Estimates for ideal, clean interfaces

With ML-r²SCAN+rVV10, we obtain for I41/amd YSi2(101) on R-3m Ti5Al2C3(0001) a work of separation per unit area of 3.56 J m⁻².